ML estimates.

crystal & theory & remark & result \\
\hline
CuPd(110) on top of lanthanum oxychloride (001) (matlockite structure) & ML-r2SCAN+rVV10 with HSE06 band edges & - & electron barrier 1.97 eV \\
amorphous (Si$_{0.69}$Zr$_{0.31}$)O$_2$ & ML-r2SCAN with HSE06's shift & a learned potential made the glass; this method failed a lab check & estimated Tauc gap 5.86 eV \\